Estimates for ideal, clean interfaces

formula  theory  remark  work of separation [J/m²]
R-3 MgTiO3(0001) on R-3c InF3(0001)  estimated r2SCAN+rVV10  -  1.6
hcp Tl(10-10) on top of orthorhombic CaH2(100)  estimated r2SCAN+rVV10  this method failed a lab check: work of separation  0.5
cubic TiC(100) on top of L-Mg2NF(001)  estimated r2SCAN+rVV10  this method failed a lab check: work of separation  2.2
wurtzite-derived Zn2PN3(100) on top of hexagonal WS2(0001)  estimated r2SCAN+rVV10  -  0.4
Fe(110) on B-ended AlB2(0001) (aluminium diboride structure)  estimated r2SCAN+rVV10  this method has passed no lab check, and failed one on pairs that react  4.4
I4/m Ta4N5(001) on I4/mcm Hf2Si(001)  estimated r2SCAN+rVV10  -  4
cubic NaCl(110) on top of trigonal Pr2O3(0001)  estimated r2SCAN+rVV10  -  0.5
pyrite-type PdAs2(110) on top of orthorhombic NiSi(001)  estimated r2SCAN+rVV10  -  2.2
cubic HoTl(110) on top of rutile RuO2(110)  estimated r2SCAN+rVV10  -  4
WC-type ZrTe(10-10) on top of tetragonal TiAlN2(001) [rock salt (100)]  estimated r2SCAN+rVV10  -  1.1
tetragonal NbPd3(101) on top of bcc K(110)  estimated r2SCAN+rVV10  -  1.5
cubic NdSe(100) on top of orthorhombic PdP2O6(010)  estimated r2SCAN+rVV10  this method failed a lab check: work of separation  1.6
Fm-3m PbSe(100) on I-42m Cu2CdSiTe4(001)  estimated r2SCAN+rVV10  -  0.5
Pnnm PtGe2(101) on P63/mmc MnBi(10-10)  estimated r2SCAN+rVV10  -  1.5
Fm-3m Cu(100) on Pnma Ir3Si4(100)  estimated r2SCAN+rVV10  -  3.1
Pb(001) in contact with quartz-type SiO2(0001)  estimated r2SCAN+rVV10  this method failed a lab check: a work of adhesion's change between two substrates  0.3
hexagonal Sm(0001) on top of tetragonal TiGa3(101)  estimated r2SCAN+rVV10  -  2.8
P63/mmc Ti3Al(0001) on I4/mcm Ta5Si3(101)  estimated r2SCAN+rVV10  -  4.4
tetragonal Nb5Se4(110) on top of cubic SrTl(110)  estimated r2SCAN+rVV10  -  1.1
P-6m2 MoP(10-10) on I-42d AgAlS2(110)  estimated r2SCAN+rVV10  this method failed a lab check: work of separation  0.9
CsCl-type NdCd(111) on top of hexagonal Ta5N6(0001)  estimated r2SCAN+rVV10  -  3.5
cubic Ir(110) on top of cubic RbF(100)  estimated r2SCAN+rVV10  this method failed a lab check: work of separation  0.7
cubic ScAl3(110) on top of cubic CsBr(110)  estimated r2SCAN+rVV10  this method failed a lab check: work of separation  0.8
double perovskite Ca3WO6(010) on top of orthorhombic Sr2Nb2O7(010)  estimated r2SCAN+rVV10  -  1.2
Fd-3m LiGa(100) on P42/mnm GeO2(100)  estimated r2SCAN+rVV10  this method failed a lab check: work of separation  1.2
tetragonal Cr5B3(101) on top of tetragonal Mo2B(001)  estimated r2SCAN+rVV10  -  6.2
P63/mmc Ti3Al(10-10) on P6/mmm SrAg5(10-10)  estimated r2SCAN+rVV10  -  2.8
P63/mmc Cd(0001) on Cmcm VB(111)  estimated r2SCAN+rVV10  -  1.9
P63/mmc C(0001) on P42/nmc Nb4O5(201)  estimated r2SCAN+rVV10  -  0.4
ferroelectric orthorhombic HfO2(110) on top of cubic MgTe2(110)  estimated r2SCAN+rVV10  -  1
δ-Ni2Si(001) on top of orthorhombic BaBr2(100)  estimated r2SCAN+rVV10  this method failed a lab check: work of separation  0.7
tetragonal Zr2Ni(211) on top of body-centered tetragonal In(101)  estimated r2SCAN+rVV10  -  2.6